Surrogate-model predictions for known or invented materials

compound & symmetry & functional & mean electron mass [m_e] \\
\hline
ScTiSbP2SO14 & P-4 & ML-r²SCAN & 5 \\
Na5H2F3 & C2/m & ML-r2SCAN+rVV10 & 0.9 \\
LaMnVO5 & P-1 & ML-r2SCAN+U & 7 \\
Zn2MnO4 (zinc manganese oxide) & P21/c & ML-r2SCAN+U & 2.0 \\
Ca2Pd(PO4)2 & C2/m & ML-r2SCAN+U & 2.7 \\
MgHgCl2 (magnesium mercury chloride) & R-3m & ML-HSE06 with spin-orbit coupling where it matters, over all directions & 0.4 \\
Y3AsSe6 & Cmc21 & ML-r2SCAN+rVV10 & 0.8 \\
LiZrIrPb & F-43m & ML-r²SCAN & 1.3 \\
NaAg4OF11 & P1 & ML-r2SCAN+U & 3 \\
PbBr4·8H2O & C2/c & ML-r2SCAN+rVV10 & 0.7 \\
erbium orthoniobate & P2/c & ML-r²SCAN & 2.3 \\
CaZn7Si16Hg8P32 & P-1 & ML-HSE06 with spin-orbit coupling where it matters, over all directions & 0.4 \\
BaMnSc2S5 (barium manganese scandium sulfide) & Pnnm & ML-r²SCAN & 0.9 \\
C2H6ONCl & P21/m & ML-r2SCAN+rVV10 & 3 \\
TiFeOsSi (titanium iron osmium silicide) & F-43m & ML-r2SCAN+rVV10 & 0.9 \\
AtCl3 & Cmc21 & ML-r2SCAN+rVV10 & 1.3 \\
FrRbH2 (francium rubidium hydride) & P4/mmm & ML-r2SCAN+rVV10 & 0.4 \\
Ca2MnZrO6 (calcium manganese zirconium oxide) & P21/c & ML-r2SCAN+U & 0.8 \\
Rb2PoO3 & C2/m & ML-r2SCAN+rVV10 & 1.4 \\
BaYZn3AlO7 & P63mc & ML-r²SCAN & 0.4 \\
AgPb4Au3Cl3O8F & R3 & ML-r²SCAN & 1.1 \\
KSr3LaTbWO9 & P1 & ML-r²SCAN & 1.8 \\
Ba2Zn4CuSbSe8 & P21/m & ML-r2SCAN+rVV10 & 0.5 \\
Ca6BiSbN2 & Fm-3m & ML-r²SCAN & 0.25 \\